Estimated by a model fitted to DFT

| compound | space group | case | method | result |
|---|---|---|---|---|
| 2H-WSe2 | P63/mmc, #194 | Ga at the W position complexed with Sr at the W position | ML-DFT-HSE06 | binding energy of the complex (positive means attraction) for neutral defects 1.35 eV |
| molybdenite (MoS2) | P63/mmc, #194 | F at the S position complexed with Li in an interstitial position | ML-DFT-HSE06 | binding energy of the complex (positive means attraction) for F_S^{0} + Li_i^{+1} ⇌ (F_S-Li_i)^{+1} 0.06 eV |